Surrogate-model predictions (not calculations).

When Pd_i migration in ZrPdSi (Pnma, No. 62) (path: the easiest) is calculated with ML-r²SCAN on a learned potential's paths, the migration barrier is 1.02 eV.
When monolayer PtTe2 on ZrN(100) is calculated with ML-r²SCAN+rVV10 with HSE06 band edges (remark: this method failed a lab check), the electron barrier is 0.60 eV.
We ran ML-r²SCAN with HSE06 band edges on Cr3Ga deposited on β-Ga2O3(001) (remark: this method failed a lab check) and found that its electron barrier is 0.79 eV.
When the Hf(0001)/monolayer Bi2Te3 contact is calculated with ML-r²SCAN+rVV10, the unrelaxed work of separation is 3.29 J/m².
We ran ML-r²SCAN+rVV10 on Hf0.53Si0.27Al0.2O0.76N0.76 glass (remark: a learned potential made the glass) and found that its formation energy is -2.40 eV/atom.
When the V_Ni^0 defect in Hf2Ni2GeSb (I-42d, No. 122) (Ni-rich) is calculated with ML-DFT (r2SCAN), the formation energy is 1.20 eV.
When Si0.88B0.12O1.052N0.592 glass is calculated with ML-r²SCAN+rVV10 (remark: a learned potential made the glass), the formation energy is -2.13 eV/atom.
We ran ML-DFT (r2SCAN) on CaTi2CN2(0001) surface (P-3m1, No. 164) and found that its work function is 2.64 eV.
We ran ML-r²SCAN+rVV10 with HSE06 band edges on a monoclinic Ni3Sn4(100)/SiO2(001) [I-42d] Schottky contact (remark: this method failed a lab check) and found that its electron barrier is 3.55 eV.
We ran ML-DFT (r2SCAN) on Sc3Rh2Cu (P4/mmm) and found that its plasma frequency is 4.69 eV.
When NaNbO3(110) surface (C2/m, No. 12) is calculated with ML-DFT (r2SCAN), the ionization potential is 6.72 eV.
When La2Be2SiO7 (P-421m) is calculated with ML-DFT (r2SCAN), the static dielectric constant is 11.9.
When Ti8Au (I4/mmm) is calculated with ML-DFT (r2SCAN), the estimated band gap is 0.00 eV.
When MnCu4Zn5 (P4/mmm, No. 123) is calculated with ML-DFT (r2SCAN), the bulk modulus is 123 GPa.
When Cs2N2Te (R-3m, No. 166) is calculated with ML-r²SCAN+rVV10, the electron effective mass is 1.14 m_e.
When BaCoF5 (C2/c) is calculated with ML-r²SCAN+U and HSE06, the electronic permittivity is 2.33.
When Zr9TiSi2S16O8(10-10) surface (P3m1, No. 156) (from the bulk band edges) is calculated with ML-hybrid DFT (HSE06), the ionization potential is 6.72 eV.
When cubic Mg2Sn(110) with a rhombohedral KLuS2(10-14) overlayer is calculated with ML-r²SCAN+rVV10 (remark: this method failed a lab check), the work of separation is 0.55 J/m².
We ran ML-DFT (r2SCAN) on Mg6Ru5(001) surface (Immm, No. 71) and found that its work function is 3.38 eV.
When the Ge0.34375Si0.65625/Ge0.125Si0.875 heterojunction, coherently strained to (001)-oriented Si0.8125Ge0.1875 is calculated with ML-HSE06 + spin-orbit coupling (remark: this method failed a lab check), the electron barrier from the first layer into the second is -0.13 eV.
When an orthorhombic ZrPtGe(001)/zinc-blende AlSb(110) Schottky contact is calculated with ML-r²SCAN+rVV10 with HSE06 band edges (remark: this method failed a lab check), the electron barrier is 0.86 eV.
When the I impurity in Mo at T = 550 K is calculated with ML-DFT (r2SCAN), the free energy of segregation to grain boundaries is -1.75 eV.
We ran ML-DFT (r2SCAN) on Lu(TeO3)Cl (Pnma) (remark: without LO-TO splitting) and found that its highest zone-center phonon is 840 cm-1.
We ran ML-r²SCANh on alpha-Zn3V2O8 and found that its electronic permittivity is 4.30.
We ran ML-DFT (r2SCAN) on amorphous SiO2/HfO2 with an oxide layer of 75% Ca and 25% C (remark: a learned potential made the glass; this method failed a lab check; the HfO2 is largely crystalline) and found that its threshold shift is -0.805 V.
We ran ML-DFT (r2SCAN) on the (100) surface of BaCa2Hf4Nb2P9 (P4/nmm) and found that its work function is 3.82 eV.
When the Ir3Ti/a-HfO2 interface, interfacial oxygen 2 nm⁻² is calculated with ML-DFT (r2SCAN) (remark: a learned potential made the glass; this method failed a lab check), the effective work function is 4.68 eV.
When the β-AlGaO3/β-In0.5Al0.5GaO3 heterojunction, coherently strained to (−201)-oriented β-Al0.5In0.5GaO3 is calculated with an ML model of a dielectric-dependent hybrid + spin-orbit coupling (remark: this method failed a lab check), the hole barrier from the first layer into the second is -0.42 eV.
When La2MgCO6 (P21/c) (temperature: 300) is calculated with ML-DFT (r2SCAN), the mean lattice thermal conductivity with one isotope of each element at 300 K by the Boltzmann equation in r2SCAN is 3.5 W/(m K).
We ran ML-r²SCAN on a learned potential's paths on Sr vacancy (V_Sr) diffusion in Sr4Al2O6(O2) (P21/c, No. 14) (ion charge: 2, path: the easiest) and found that its migration barrier is 1.50 eV.
When Cs6Cd3Ge3Te8Se4 (P-1, No. 2) is calculated with ML-r²SCAN+rVV10, the bulk modulus is 15.3 GPa.
When amorphous Nd0.6Sc0.4O1.29N0.14 on monolayer MoSe2 is calculated with ML-r²SCAN with hybrid band edges (remark: a learned potential made the glass; this method failed a lab check; 4f levels left out), the electron barrier is 2.85 eV.